formula & symmetry & method & result \\
\hline
Y$_2$MnSe & R32, no. 155 & ML-r²SCAN & shear elastic modulus 33.2 GPa \\
NdAlO3 & R-3c & ML-r2SCAN+rVV10 & enthalpy of formation -3.68 eV per atom \\